| Formula | Symmetry | Case | Functional | Result |
|---|---|---|---|---|
| CuAgF<sub>5</sub> | Cmcm | temperature: 300 K | ML-r2SCAN+rVV10 | isotopically pure lattice thermal conductivity 3 W/(m K) |
| AlAgSeS | Cc | temperature: 300 K | ML-r2SCAN+rVV10 | isotopically pure lattice thermal conductivity 0.8 W/(m K) |
| WSrBa<sub>2</sub>O<sub>6</sub> | R-3 | temperature: 300 K | ML-DFT (r2SCAN) | isotopically pure lattice thermal conductivity 1.0 W/(m K) |
| Sc4Pt4O11 | P1 | - | ML-DFT (r2SCAN) | mean lattice thermal conductivity with one isotope of each element at 300 K by the Boltzmann equation in r2SCAN 7 W/(m K) |
| ZnAl2SiAs4 | I-4 | temperature: 300 | ML-DFT (r2SCAN) | mean lattice thermal conductivity with one isotope of each element at 300 K by the Boltzmann equation in r2SCAN 35 W/(m K) |
| DyBS<sub>3</sub> | Pna2<sub>1</sub> | temperature: 300 K | ML-DFT (r2SCAN) | isotopically pure lattice thermal conductivity 1.9 W/(m K) |
| VNbO<sub>5</sub> | Pnma | temperature: 300 K | ML-r2SCAN+U | isotopically pure lattice thermal conductivity 2.9 W/(m K) |
| Ac<sub>2</sub>ZnO<sub>4</sub> | I4/mcm | temperature: 300 | ML-DFT (r2SCAN) | mean lattice thermal conductivity with one isotope of each element at 300 K by the Boltzmann equation in r2SCAN 2.9 W/(m K) |
| LaGeTe3 | P21/c | - | ML-r2SCAN+rVV10 | mean lattice thermal conductivity with one isotope of each element at 300 K by the Boltzmann equation in r2SCAN 0.8 W/(m K) |
| Co<sub>4</sub>Al<sub>2</sub>Se<sub>3</sub>S<sub>6</sub> | Imm2 | temperature: 300 K | ML-r2SCAN+rVV10 | isotopically pure lattice thermal conductivity 20 W/(m K) |
| NiCsF<sub>3</sub> | Pm-3m | temperature: 300 K | ML-r2SCAN+U | isotopically pure lattice thermal conductivity 4 W/(m K) |
| BaMoO4 | C2/m | at 300 K | ML-r2SCAN+U | isotopically pure lattice thermal conductivity 1.0 W/(m K) |